# Properties predicted by machine learning for known or invented materials (not calculations)

We ran ML-r2SCAN on a neutral nitrogen vacancy in rhombohedral Mg₁₅PbB₁₄₄N₁₆ (R3m) (μ_N at the N-rich limit) and found that its formation energy is 4.44 eV.
We ran ML-r2SCAN+rVV10 on a-LaHfON (38.4 at.% La, 2 at.% Hf, 55.4 at.% O and 4.2 at.% N) (remark: a learned potential made the glass) and found that its formation energy is -3.49 eV/atom.
We ran ML-r2SCAN with HSE06's shift on a-(Hf₀.₆Te₀.₃₇Zr₀.₀₃)O₂ (remark: a learned potential made the glass; this method failed a lab check) and found that its estimated Tauc gap is 4.01 eV.
When a-Se-Ge-Sn (37 at.% Ge and 15 at.% Sn, balance Se) is calculated with ML-r2SCAN+rVV10 (remark: a learned potential made the glass), the density is 5.10 g/cm³.
When Ho2Pt2Pb (P4/mbm) is calculated with ML-r2SCAN, the phonon-limited resistivity at 300 K is 25.3 μΩ cm.
We ran ML-r2SCAN on triclinic scandium titanium nitride ScTi₃N₅ (P1̄) and found that its mean electron effective mass is 0.74 m_e.
When monoclinic zirconium vanadium telluride Zr₃VTe₈ (C2/m) is calculated with ML-HSE06, the estimated band gap is 0.00 eV.
We ran ML-r2SCAN+rVV10 on the cubic bismuth cobaltate (210) surface (Pm3̄m) and found that its surface energy is 1.05 J/m2.
When triclinic calcium hafnium magnesium nitride CaHf₂Mg₇N₈ (P1̄) is calculated with ML-HSE06, the electronic permittivity is 5.54.
We ran ML-r2SCAN+rVV10 with HSE06 band edges on a cubic GaSb(100)/tetragonal Ga₂AsP(112) [zincblende (110)] junction and found that its valence offset (film less substrate) is 0.60 eV.
We ran ML-r2SCAN on hexagonal cesium neodymium oxide CsNdO₂ (P6₃/mmc) (remark: 4f levels left out) and found that its estimated band gap is 3.32 eV.
We ran ML-r2SCAN+rVV10 on tetragonal AlInAs₂(100) [zincblende (110)] on an orthorhombic LaOS(201) substrate (remark: this method failed a lab check) and found that its work of separation is 1.08 J/m².
We ran ML-r2SCAN+rVV10 with HSE06 band edges on F-43m ZnTe(110) on P3121 AlSbO4(01-12) and found that its valence offset (film less substrate) is 3.08 eV.
When a titanium-for-boron substitution in rhombohedral B₇AsP₆ (R3) is calculated with ML-HSE06 (remark: further charges may be stable), the transition level above valence band (0/-1) is 1.76 eV.
When palmierite-type Ba₃P₂O₈(0001) on a rhombohedral RbHoS₂(0001) substrate is calculated with ML-r2SCAN+rVV10 (remark: this method failed a lab check), the work of separation is 0.65 J/m².
We ran ML-r2SCAN on monoclinic calcium rhodium antimonide CaRh₃Sb₂ (C2/m) and found that its formation energy is -0.67 eV/atom.